Estimated by a model fitted to DFT

estimated r²SCAN+rVV10 run on tetragonal Mo₂B(001) covered by orthorhombic Cu₃Sn(001) finished: work of separation = 3.3 J/m²
estimated r²SCAN+rVV10 run on CrB-type NiB(110) covered by tetragonal W₂B(211) finished: work of separation = 4.9 J/m²
estimated r²SCAN+rVV10 run on I4/mmm Pa(110) on P41212 Ti5Si4(001) finished: work of separation = 3.49 J/m²
estimated r²SCAN+rVV10 run on Pca21 HfO2(100) on Fm-3m K2PtCl6(100) finished: work of separation = 0.33 J/m²